amorphous Si96Ta4 oxide / ML-HSE06 hybrid DFT (remark: a learned potential made the glass) / estimated Eg (with band tails) 6.22 eV
a-YTaSiON (13.4 at.% Y, 11 at.% Ta, 10 at.% Si, 61.7 at.% O and 3.9 at.% N) / ML-r2SCAN meta-GGA (remark: a learned potential made the glass) / estimated Eg (with band tails) 3.65 eV
a-Se-Sb-Ge (11 at.% Sb and 8 at.% Ge, balance Se) / ML-HSE06 hybrid DFT (remark: a learned potential made the glass) / estimated band gap Eg excluding band-tail states 1.93 eV
amorphous Si45Ti45Y10 oxynitride with 30% N / ML-r2SCAN meta-GGA (remark: a learned potential made the glass) / estimated Eg (with band tails) 2.13 eV
a-Se-Ge-Te-Sb (30 at.% Ge, 18 at.% Te and 9 at.% Sb, balance Se) / ML-HSE06 hybrid DFT (remark: a learned potential made the glass) / estimated band gap Eg excluding band-tail states 1.72 eV
amorphous Ta46As32Mg22 oxynitride with 13% N / ML-r2SCAN meta-GGA (remark: a learned potential made the glass) / estimated Eg (with band tails) 3.02 eV
a-S-Sb-Ga (7 at.% Sb and 4 at.% Ga, balance S) / ML-HSE06 hybrid DFT (remark: a learned potential made the glass) / estimated band gap Eg excluding band-tail states 2.54 eV
amorphous Ga64Se36 / ML-HSE06 hybrid DFT (remark: a learned potential made the glass) / estimated band gap Eg excluding band-tail states 2.01 eV
a-Se-Ge-As-Si (22 at.% Ge, 13 at.% As and 11 at.% Si, balance Se) / ML-r²SCAN+D3 (remark: a learned potential made the glass) / estimated band gap Eg excluding band-tail states 1.70 eV
amorphous aluminum silicon tantalum oxide (Al0.64Si0.32Ta0.04O1.7) / ML-HSE06 hybrid DFT (remark: a learned potential made the glass) / estimated Eg (with band tails) 5.46 eV
a-Se-As (17 at.% As, balance Se) / ML-HSE06 hybrid DFT (remark: a learned potential made the glass) / estimated band gap Eg excluding band-tail states 2.16 eV
amorphous aluminum tantalum magnesium silicon oxide (Al0.37Ta0.31Mg0.2Si0.12O1.77) / ML-r2SCAN meta-GGA (remark: a learned potential made the glass) / estimated Eg (with band tails) 3.94 eV
amorphous As79Mg21 oxide / ML-HSE06 hybrid DFT (remark: a learned potential made the glass) / estimated Eg (with band tails) 4.36 eV
a-S-Ge-As (41 at.% Ge and 16 at.% As, balance S) / ML-HSE06 hybrid DFT (remark: a learned potential made the glass) / estimated band gap Eg excluding band-tail states 1.98 eV
a-Ga-Se-S (32 at.% Se and 5 at.% S, balance Ga) / ML-r²SCAN+D3 (remark: a learned potential made the glass) / estimated band gap Eg excluding band-tail states 1.70 eV
amorphous lanthanum silicon titanium oxide (La0.57Si0.37Ti0.06O1.715) / ML-r2SCAN meta-GGA (remark: a learned potential made the glass) / estimated Eg (with band tails) 3.99 eV
a-Te-Se-Ga (38 at.% Se and 19 at.% Ga, balance Te) / ML-HSE06 hybrid DFT (remark: a learned potential made the glass) / estimated band gap Eg excluding band-tail states 1.44 eV
a-SiLaScON (24.8 at.% Si, 10.1 at.% La, 3.9 at.% Sc, 42.9 at.% O and 18.4 at.% N) / ML-r2SCAN meta-GGA (remark: a learned potential made the glass) / estimated Eg (with band tails) 3.32 eV
a-Se7S3 / ML-r²SCAN+D3 (remark: a learned potential made the glass) / estimated band gap Eg excluding band-tail states 1.84 eV
amorphous silicon aluminum tantalum oxide (Si0.8Al0.12Ta0.08O1.98) / ML-r2SCAN meta-GGA (remark: a learned potential made the glass) / estimated Eg (with band tails) 4.19 eV
a-Se-As-Te-Ga (15 at.% As, 12 at.% Te and 8 at.% Ga, balance Se) / ML-HSE06 hybrid DFT (remark: a learned potential made the glass) / estimated band gap Eg excluding band-tail states 1.77 eV
amorphous Sr40Al34As26 oxide / ML-HSE06 hybrid DFT (remark: a learned potential made the glass) / estimated Eg (with band tails) 4.85 eV
a-Se-S (31 at.% S, balance Se) / ML-r²SCAN+D3 (remark: a learned potential made the glass) / estimated band gap Eg excluding band-tail states 1.85 eV
amorphous Se oxynitride with 40% N / ML-HSE06 hybrid DFT (remark: a learned potential made the glass) / estimated Eg (with band tails) 3.12 eV
a-Se-As-Te-Ge (28 at.% As, 26 at.% Te and 14 at.% Ge, balance Se) / ML-r²SCAN+D3 (remark: a learned potential made the glass) / estimated band gap Eg excluding band-tail states 1.32 eV
amorphous silicon aluminum tantalum oxide (Si0.76Al0.15Ta0.09O1.97) / ML-r2SCAN meta-GGA (remark: a learned potential made the glass) / estimated Eg (with band tails) 4.09 eV
a-SiAlYON (17.5 at.% Si, 15.6 at.% Al, 5.8 at.% Y, 48.8 at.% O and 12.2 at.% N) / ML-r2SCAN meta-GGA (remark: a learned potential made the glass) / estimated Eg (with band tails) 3.66 eV
a-Ge-S-Te-Si (34 at.% S, 15 at.% Te and 11 at.% Si, balance Ge) / ML-r²SCAN+D3 (remark: a learned potential made the glass) / estimated band gap Eg excluding band-tail states 1.44 eV
amorphous Ag82Sc18 oxynitride with 28% N / ML-HSE06 hybrid DFT (remark: a learned potential made the glass) / estimated Eg (with band tails) 2.56 eV
amorphous silicon magnesium aluminum oxide (Si0.78Mg0.18Al0.04O1.8) / ML-r2SCAN meta-GGA (remark: a learned potential made the glass) / estimated Eg (with band tails) 4.58 eV
a-Si-Ga-Ir (14 at.% Ga and 11 at.% Ir, balance Si) / ML-HSE06 hybrid DFT (remark: a learned potential made the glass) / estimated band gap Eg excluding band-tail states 2.19 eV
a-Si-Te (46 at.% Te, balance Si) / ML-HSE06 hybrid DFT (remark: a learned potential made the glass) / estimated band gap Eg excluding band-tail states 1.69 eV